## Ca2MoO4 (Fd-3m)
ML-r2SCAN + SOC results
valence spin splitting: 0.00 meV

## KNa2ScCl6 (C2)
ML-r2SCAN + SOC results
valence spin splitting: 0.19 meV

## TiGeTe3Se (C222)
ML-r2SCAN + SOC results
valence spin splitting: 34.62 meV

## C5H3BrO2 (P2_1/c)
ML-r2SCAN + SOC results
valence spin splitting: 0.00 meV

## Cs2BiWO4(SbO4) (Ibca)
ML-r2SCAN + SOC results
valence spin splitting: 0.00 meV

## C17Zn14NOP (P-1)
ML-r2SCAN + SOC results
valence spin splitting: 0.00 meV

## Sc2MoO6 (P321)
ML-r2SCAN + SOC results
valence spin splitting: 3.80 meV

## C14H8N2O2 (P2_1/c)
ML-r2SCAN + SOC results
valence spin splitting: 0.00 meV

## Mg14H17BrFe2 (P2_1)
ML-r2SCAN + SOC results
valence spin splitting: 0.52 meV

## CdIn6Cl8 (R-3)
ML-r2SCAN + SOC results
valence spin splitting: 0.00 meV

## In2H4S (R-3m)
ML-r2SCAN + SOC results
valence spin splitting: 0.00 meV

## Li2BaZrF8 (I-4)
ML-r2SCAN + SOC results
valence spin splitting: 3.57 meV

## Fr6RbNa2Sb3Cl18 (P-1)
ML-r2SCAN + SOC results
valence spin splitting: 0.00 meV

## RaAl2As2O7 (R32)
ML-r2SCAN + SOC results
valence spin splitting: 2.28 meV

## CsRbSnO3 (Cmcm)
ML-r2SCAN + SOC results
valence spin splitting: 0.00 meV

## C12H16N2 (P2_1/c)
ML-r2SCAN + SOC results
valence spin splitting: 0.00 meV